Pt₂Ru₃Ti₃ (No. 10) was studied in ML-r2SCAN meta-GGA, where its heat of formation equals -0.72 eV/atom. Within ML-r2SCAN meta-GGA, C₆H₉BrN₄O (No. 2) is found to have an electronic contribution to the dielectric constant from r2SCAN of 2.89.